Crystal; Symmetry; Case; Theory; Result
GdNa2KBr6(10-11) surface; R3; from the bulk band edges; ML-r2SCAN+rVV10; ionization energy 7.0 eV
La2Zr6Se15; Cm; neutral point defect V_Se, Se-rich; ML-r2SCAN; formation energy 2.9 eV
Fe9Sc4Te3Se4O20; R-3; -; ML-r2SCAN+U, with HSE06's ε∞; static dielectric constant 12
Ag3In2Al3Te4P2Se2; I-42d; -; ML-r2SCAN; predicted band gap 1.0 eV